CaSnS2 in P21/c | ML-r²SCAN and r²SCAN+rVV10 | static k value: 24.1
Sr<sub>3</sub>Yb<sub>2</sub>AmSi<sub>12</sub>N<sub>21</sub> in P-1, no. 2 | ML-DFT-r2SCAN | static k value: 14.5
BaGa(VO<sub>4</sub>)<sub>2</sub> in C2/c, no. 15 | ML-r²SCAN and HSE06 | static k value: 11.3
Li<sub>2</sub>P<sub>2</sub>S<sub>6</sub> in Immm, no. 71 | ML-r²SCAN and r²SCAN+rVV10 | static k value: 7.6
Cd6In2Hg3Se10S2 in P-62c | ML-r²SCAN and r²SCAN+rVV10 | static k value: 12.7
MgNiW<sub>2</sub>O<sub>8</sub> in Cm, no. 8 | ML-r²SCAN+U and HSE06 | static k value: 13.8
Ba6Zn3Ga8Sn3N18 in R-3 | ML-DFT-r2SCAN | static k value: 19.0
NaU2O2Br6 in Immm | ML-DFT-r2SCAN | static k value: 11.4
Sr<sub>4</sub>VO<sub>5</sub> in I4/m, no. 87 | ML-r²SCAN+U and HSE06 | static k value: 17.9
Ni<sub>3</sub>(PO<sub>4</sub>)<sub>2</sub> in R-3m, no. 166 | ML-r²SCAN+U, with HSE06's ε∞ | static k value: 7.8
AcOI in Imm2, no. 44 | ML-DFT-r2SCAN | static k value: 12.1
Cs<sub>2</sub>KTeO<sub>2</sub>F<sub>5</sub> in Cm, no. 8 | ML-DFT-r2SCAN | static k value: 6.54
Li4Sc3InS8 in R-3m | ML-r²SCAN and r²SCAN+rVV10 | static k value: 23.6
MgB<sub>3</sub>N<sub>3</sub>Se in P-1, no. 2 | ML-DFT-r2SCAN | static k value: 6.6
Sr<sub>2</sub>MgZrS<sub>5</sub> in Cmc2<sub>1</sub>, no. 36 | ML-r²SCAN and r²SCAN+rVV10 | static k value: 25.0
ordered Zn<sub>0.4</sub>Cd<sub>0.6</sub>Te<sub>0.2</sub>S<sub>0.8</sub> in I-4m2, no. 119 | ML-r²SCAN and r²SCAN+rVV10 | static k value: 9.5
LiSc5S8 in F-43m | ML-DFT-r2SCAN | static k value: 14.3
Ca<sub>5</sub>Ge<sub>3</sub>Se<sub>11</sub> in P-1, no. 2 | ML-DFT-r2SCAN | static k value: 13.1
Ca<sub>5</sub>O<sub>4</sub>S in R-3m, no. 166 | ML-DFT-r2SCAN | static k value: 13.0
BaUSiO6 in P42/m | ML-r²SCAN and HSE06 | static k value: 11.1
MgGa2O4 in I-4 | ML-r²SCAN and r²SCAN+rVV10 | static k value: 6.7
Ca3AcB2N5 in I-4 | ML-DFT-r2SCAN | static k value: 18.3
Pb<sub>2</sub>Te<sub>3</sub> in C2/c, no. 15 | ML-r²SCAN and r²SCAN+rVV10 | static k value: 83
LiGdW<sub>2</sub>O<sub>8</sub> in C2/c, no. 15 | ML-r²SCAN and HSE06 | static k value: 14.6